Values estimated by a neural network for possibly hypothetical materials:

crystal & symmetry & theory & predicted least direct gap with spin-orbit coupling [eV] \\
\hline
O6 Rb2 Si1 U1 & P42/m & ML-r²SCAN & 2.16 \\
Hf3 O8 Pt1 & P1 & ML-HSE & 3.58 \\